Formula	Symmetry	Theory	Remark	Estimated Eg [eV]
PdRhTe4	P2/m	ML-DFT-HSE06	-	0.0
C20H16N14Ni	P-1, #2	ML-DFT-HSE06	-	3.8
Hf2MgCu2F16	P-1	ML-DFT-HSE06	-	3.3
CaS8ScTaZn3	C2, #5	ML-DFT-HSE06	-	2.0
O4Pr2SiTe	P21/c, #14	ML-DFT-HSE06	4f levels left out	2.8
AlCaInO4	Imma, #74	ML-evGW0	-	5.0
Sm3(BiO3)S3	P-1	ML-DFT-HSE06	4f levels left out	2.7
Li2CaSiTe4	Pmn21	ML-DFT-HSE06	-	2.3
Ga10Ge2Te19	Cmc21, #36	ML-DFT-HSE06	-	0.8
dysprosium pyrogermanate (Dy2Ge2O7)	P41212, #92	ML-GW (G0W0 from r2SCAN)	4f levels left out	6.6
KNa3O4Pb	P21/c, #14	ML-DFT-HSE06	-	2.8
Ga3O6Y	P1, #1	ML-DFT-HSE06	-	4.4
NaO	P4/nnc	ML-DFT-HSE06	-	4.2
CaN4Ta2	P21, #4	ML-DFT-HSE06	-	3.0
AlNaS8W2	P-1, #2	ML-DFT-HSE06	-	2.1
CaGe4Mg3O12	R3, #146	ML-DFT-HSE06	-	5.2
CrSe4Sn2	Pbam, #55	ML-DFT-HSE06	-	0.0
pyrophosphoryl fluoride (P2O3F4)	Pcca, #54	ML-DFT-HSE06	-	8.1
Cu2O5Os	Pnnm, #58	ML-DFT-HSE06	-	1.0
As2HgMg2	I213, #199	ML-GW (G0W0 from HSE06)	-	1.2
Bi2Te5V	P-6m2, #187	ML-DFT-HSE06	-	0.0
CrCu7	Fm-3m, #225	ML-HSE06 with spin-orbit coupling	-	0.0
C10H21NO7	P21	ML-DFT-HSE06	-	6.7
HgIn4MnTe16Zn8	P-1, #2	ML-DFT-HSE06	-	1.6